Estimates, from a fitted model

# ML-estimated characteristic Debye temperature [K]; ML-estimated average atomic volume [Å³]; ML-estimated room-temperature thermal conductivity [W/(m K)]
Sr2Mn2.95Co0.05As2O2 | 266 17.7 2.72
MnBaSi₃ | 357 20 3.22
AgGaNb₂O₇ | 399 12.1 1.30
Pd₂TiZnSi₂ | 356 14.7 5.9
RhSc₂ | 235 19.6 14.7
TmAlPd2 | 237 17.5 31.5
LaCu2P2 | 344 17.4 11.6
Ni₂Ge (dinickel germanide) | 339 11.6 22.0
P₂Pt₂Sr (I4/mmm, #139) | 256 17.6 19.1
SbAuS | 167 24 1.30
SrSi₂Ni₂ | 360 16.9 24.3
F₁₇Se₁₅ (Pm-3m, #221) | 155 20 1.50
NiCr | 523 11.5 49.3
Sn₅RhLa | 231 25 14.5
LuV5.92Sn6Mo0.08 | 393 18.3 3.38
Fe₃InO | 348 12.6 8.8
PdYb₂SeS₃ | 223 21 1.72
CdGdSi₃ (I4mm, #107) | 328 19.7 15.6
FeScGe₃ | 350 16.4 10.3
Ni₃SnBr | 228 16.5 11.3
Li₀.₆₉Rb₀.₃₁I (Fm-3m, #225) | 147 35 0.71
Pr2Si6Ni21 | 417 12.3 12.8
Ga₃ZnCe | 300 19.7 16.6
ZrSiS₄ | 319 22 2.85
Mg₂CaLi₂Si₂ | 491 20 2.47
CrZr₂Te₂O₅ | 302 16.7 6.2
W₆Co₆Se | 362 13.4 4.27
Ru₀.₇Ni₀.₃ | 497 12.9 57
ZrSr₄P₄ (P-43n, #218) | 287 28 1.70
HgK₂Te₂ | 129 38 0.66
Ag₂CsPS₄ | 200 25 0.390
Zr2Pd2InSb | 308 21 4.65